| Formula | Functional | Remark | Electron barrier [eV] |
|---|---|---|---|
| amorphous Sr0.6Ta0.4O1.6 on Si | ML-r2SCAN with hybrid band edges | a learned potential made the glass; this method failed a lab check | 1.33 |
| amorphous In0.7Ti0.3ON0.43 on GaAs | ML-r2SCAN with hybrid band edges | a learned potential made the glass; this method failed a lab check | -0.59 |
| amorphous Ta0.8Ho0.2S2.3 on 4H-SiC | ML-r2SCAN with hybrid band edges | a learned potential made the glass; this method failed a lab check; 4f levels left out | 0.29 |
| amorphous Zr0.7Zn0.3O1.24N0.31 on GaN | ML-r2SCAN with hybrid band edges | a learned potential made the glass; this method failed a lab check | 0.91 |
| amorphous Bi0.6Nb0.4Se1.9 on single-layer WS2 | ML-r2SCAN with hybrid band edges | a learned potential made the glass; this method failed a lab check | 0.46 |
| amorphous Zr0.8Ta0.2S2.1 on single-layer WSe2 | ML-r2SCAN with hybrid band edges | a learned potential made the glass; this method failed a lab check | 0.27 |
| amorphous Si0.9Sc0.1O1.95 on 4H-SiC | ML-r2SCAN with hybrid band edges | a learned potential made the glass; this method failed a lab check | 2.94 |
| amorphous Y0.8Si0.2O1.6 on single-layer MoTe2 | ML-r2SCAN with hybrid band edges | a learned potential made the glass; this method failed a lab check | 2.83 |
| amorphous Al0.8B0.2O1.5 on Si3Ge | ML-r2SCAN with hybrid band edges | a learned potential made the glass; this method failed a lab check | 2.18 |
| amorphous Ga0.9Sc0.1O0.91N0.39 on 4H-SiC | ML-r2SCAN with hybrid band edges | a learned potential made the glass; this method failed a lab check | -1.07 |
| amorphous Ca0.7Dy0.3O1.15 on GaN | ML-r2SCAN with hybrid band edges | a learned potential made the glass; this method failed a lab check; 4f levels left out | 1.09 |
| amorphous La0.8Hf0.2O1.6 on GaN | ML-r2SCAN with hybrid band edges | a learned potential made the glass; this method failed a lab check | 1.79 |
| amorphous Hf0.6Ba0.4O1.6 on GaN | ML-r2SCAN with hybrid band edges | a learned potential made the glass; this method failed a lab check | 1.87 |
| amorphous HfO1.22N0.52 on 4H-SiC | ML-r2SCAN with hybrid band edges | a learned potential made the glass; this method failed a lab check | 0.16 |
| amorphous Ti0.6Hf0.4O2 on InAlAs2 | ML-r2SCAN with hybrid band edges | a learned potential made the glass; this method failed a lab check | 0.73 |
| amorphous Ga2Mg2O5 on single-layer WS2 | ML-r2SCAN with hybrid band edges | a learned potential made the glass; this method failed a lab check | 1.26 |
| amorphous Ti0.6Sc0.4O1.31N0.33 on 4H-SiC | ML-r2SCAN with hybrid band edges | a learned potential made the glass; this method failed a lab check | -0.64 |
| amorphous Tm0.6Hf0.4O1.7 on GaN | ML-r2SCAN with hybrid band edges | a learned potential made the glass; this method failed a lab check; 4f levels left out | 1.67 |
| amorphous La0.8In0.2O1.1 on GaN | ML-r2SCAN with hybrid band edges | a learned potential made the glass; this method failed a lab check | 0.74 |
| amorphous Ga0.6Si0.4O1.24N0.31 on 4H-SiC | ML-r2SCAN with hybrid band edges | a learned potential made the glass; this method failed a lab check | 0.09 |
| amorphous Nd0.6Ge0.4O1.24N0.31 on 4H-SiC | ML-r2SCAN with hybrid band edges | a learned potential made the glass; this method failed a lab check; 4f levels left out | 0.17 |
| amorphous Be0.9Si0.1O1.1 on GaN | ML-r2SCAN with hybrid band edges | a learned potential made the glass; this method failed a lab check | 3.31 |
| amorphous Nb2O5 on Si | ML-r2SCAN with hybrid band edges, after melting in r2SCAN | this method failed a lab check | 0.17 |
| amorphous Ho0.8Ta0.2O1.7 on InAlAs2 | ML-r2SCAN with hybrid band edges | a learned potential made the glass; this method failed a lab check; 4f levels left out | 1.73 |
| amorphous Nd2Ti2O7 on InAlAs2 | ML-r2SCAN with hybrid band edges | a learned potential made the glass; this method failed a lab check; 4f levels left out | 1.27 |
| amorphous Zr0.8Tb0.2O1.9 on single-layer WS2 | ML-r2SCAN with hybrid band edges | a learned potential made the glass; this method failed a lab check; 4f levels left out | 1.85 |
| amorphous La0.9Y0.1O1.09N0.27 on single-layer WS2 | ML-r2SCAN with hybrid band edges | a learned potential made the glass; this method failed a lab check | 2.44 |
| amorphous Ga0.6Si0.4O1.46N0.16 on GaN | ML-r2SCAN with hybrid band edges | a learned potential made the glass; this method failed a lab check | 1.60 |
| amorphous Be2B2O5 on GaN | ML-r2SCAN with hybrid band edges | a learned potential made the glass; this method failed a lab check | 4.06 |
| amorphous Zr0.6Hf0.4O1.22N0.52 on single-layer MoSe2 | ML-r2SCAN with hybrid band edges | a learned potential made the glass; this method failed a lab check | 1.23 |
| amorphous Al0.8Ca0.2O1.4 on single-layer WS2 | ML-r2SCAN with hybrid band edges | a learned potential made the glass; this method failed a lab check | 2.40 |
| amorphous Be0.9Lu0.1O0.64N0.27 on 4H-SiC | ML-r2SCAN with hybrid band edges | a learned potential made the glass; this method failed a lab check | 1.29 |